Estimates, from a fitted model

# ML-estimated thermal conductivity [W/(m K)]; ML-estimated bulk modulus [GPa]; ML-estimated hardness [gigapascals]; ML-estimated volume per atom [Å³]; ML-estimated formation enthalpy [eV/atom]
Bi<sub>4</sub>TlRb<sub>6</sub> is 0.52 16.1 0.84 43.3 -0.48
Cu<sub>3</sub>NbS<sub>3.62</sub>Se<sub>0.38</sub> is 3.00 44.5 3.48 20.4 -0.70
ZnPTe<sub>3</sub> [R-3, no. 148] is 1.28 31.7 1.69 28.6 -0.18
In<sub>0.05</sub>AgBi<sub>0.95</sub>Se<sub>2</sub> is 0.483 56 0.61 25.1 -0.28
ytterbium trihydride (YbH<sub>3</sub>) is 5.2 56 4.09 9.41 -0.51
In<sub>6</sub>Ba<sub>12</sub>Sb<sub>4</sub>O<sub>27</sub> is 1.31 84 4.70 17.39 -2.41
Cd<sub>0.94</sub>Be<sub>0.06</sub>Te is 2.44 42.9 0.84 32.6 -0.49
Zn<sub>0.18</sub>Ni<sub>0.82</sub>S is 5.1 96 2.81 15.26 -0.57